Surrogate-model predictions

Task: estimate the ML-HSE06 result for a calcium–tungsten defect pair (Ca_Mo–W_Mo) in 2H-MoS2 (remark: shallow levels aren't counted).
Answer: (0/1−) defect level below the bottom of the conduction band 1.21 eV

Task: estimate the estimated HSE06 result for P on Hf's site next to W on Hf's site in HfO2 (Pca21) (remark: shallow levels aren't counted).
Answer: (5−/7−) defect level below the bottom of the conduction band 0.52 eV

Q: What does ML-HSE06 give for Mn on Al's site next to interstitial N in wurtzite AlN (P63mc) (remark: shallow levels aren't counted)?
A: The donor ionization energy (1+/0) is 3.97 eV.

Task: estimate the ML-HSE06 result for a selenium–tungsten defect pair (Se_O–W_Hf) in ordered Hf0.5Zr0.5O2 (Pc, no. 7) (an ordered alloy) (remark: shallow levels aren't counted).
Answer: (2+/1+) defect level below the bottom of the conduction band 2.43 eV

Task: estimate the estimated HSE06 result for a phosphorus–nitrogen defect pair (P_Si–N_i) in alpha-quartz SiO2 (remark: shallow levels aren't counted).
Answer: donor ionization energy (1+/0) 5.69 eV

Task: estimate the surrogate HSE06 result for a calcium–iron defect pair (Ca_Al–Fe_Al) in sapphire (Al2O3) (remark: shallow levels aren't counted).
Answer: donor ionization energy (1+/0) 7.14 eV

Task: estimate the estimated HSE06 result for a beryllium–yttrium defect pair (Be_Ga–Y_Ga) in wurtzite GaN (remark: shallow levels aren't counted).
Answer: (0/1−) defect level below the bottom of the conduction band 2.63 eV

Q: What does surrogate HSE06 give for an aluminum–molybdenum defect pair (Al_Ga–Mo_Ga) in monoclinic Ga2O3 (remark: shallow levels aren't counted)?
A: The (3+/2+) defect level below the bottom of the conduction band is 2.86 eV.

Task: estimate the ML-estimated HSE06 result for a niobium–zinc defect pair (Nb_Si–Zn_Si) in β-Si3N4 (remark: shallow levels aren't counted).
Answer: (1−/2−) defect level below the bottom of the conduction band 1.37 eV

Task: estimate the ML-estimated HSE06 result for a silicon–chromium defect pair (Si_Sn–Cr_i) in rutile SnO2 (remark: shallow levels aren't counted).
Answer: (3+/2+) defect level below the bottom of the conduction band 1.34 eV

Q: What does ML-HSE06 give for a tin–hydrogen defect pair (Sn_La–H_i) in hexagonal La2O3 (remark: shallow levels aren't counted)?
A: The (2+/0) defect level below the bottom of the conduction band is 2.25 eV.

Task: estimate the ML-HSE06 result for Mg on C's site next to interstitial Fe in C (Fd-3m) (remark: shallow levels aren't counted).
Answer: (0/1−) defect level below the bottom of the conduction band 1.86 eV

Q: What does estimated HSE06 give for an arsenic–lithium defect pair (As_i–Li_i) in zincblende GaAs (remark: shallow levels aren't counted)?
A: The (2+/1+) defect level below the bottom of the conduction band is 0.95 eV.

Q: What does surrogate HSE06 give for an aluminum–oxygen defect pair (Al_Ga–O_P) in zincblende GaP (remark: shallow levels aren't counted)?
A: The (1+/1−) defect level below the bottom of the conduction band is 0.88 eV.